Machine-learning estimates.

| Crystal | Symmetry | Method | Result |
|---|---|---|---|
| Al2Au8Bi2GaGe | I4mm, #107 | ML-r2SCAN | cohesive energy (E_coh) 3.37 eV per atom |
| Ca3O7Ti2 | Cmc21, #36 | ML-r2SCAN | cV(298 K) 0.724 J/g·K |
| Li2CuAs2O7 | Imma | ML-r2SCAN | energy spacing of the two uppermost valence bands 0.138 eV |
| Sb2MgZnO6 | R3 | ML-r2SCAN+U | transverse speed of sound 2.79 km/s |